# Surrogate-model predictions for real and hypothetical materials (not calculations)

Q: What does ML-r2SCAN+rVV10 give for amorphous Ge11Te26Se63 (at.%) (remark: a learned potential made the glass)?
A: The formation energy relative to the pure elements is 0.0 eV atom⁻¹.

Task: estimate the ML-r2SCAN+rVV10 result for NiPt3Te8(11-1) surface (No. 15).
Answer: E_vac − E_F 4.8 eV

Task: estimate the ML-HSE06 result for AuRu2O3F6 (Cm).
Answer: high-frequency dielectric constant 7.0

Q: What does ML-HSE06 give for Ne3ZnHgGe2P10 (No. 36)?
A: The predicted band gap E_g is 1.7 eV.

Task: estimate the ML-r2SCAN+rVV10 result for Ca2Ni2Si(110) surface (No. 43).
Answer: E_vac − E_F 2.8 eV

Q: What does ML-r2SCAN with HSE06 band edges give for the TaRh3/BP(001) contact (remark: this method failed a lab check)?
A: The n-type Schottky barrier height is 1.3 eV.

Q: What does ML-r²SCAN give for Rb3(SeO4)F (No. 38)?
A: The high-frequency dielectric constant is 2.3.

Q: What does ML-r2SCAN+rVV10 give for amorphous Se26S74 (at.%) (remark: a learned potential made the glass)?
A: The material density is 2.6 g/cm³.